Machine-learning estimates, not calculations

{"formula": "ferroelectric orthorhombic HfO2", "case": "fluorine substituting for oxygen next to indium substituting for hafnium (F_O–In_Hf)", "xc": "surrogate HSE06", "remark": "shallow levels aren't counted", "transition level above valence band (0/-2) [eV]": 5.4}
{"formula": "alpha-quartz SiO2", "case": "germanium substituting for silicon next to lithium substituting for silicon (Ge_Si–Li_Si)", "xc": "ML-estimated HSE06", "remark": "shallow levels aren't counted", "transition level above valence band (-1/-2) [eV]": 3.71}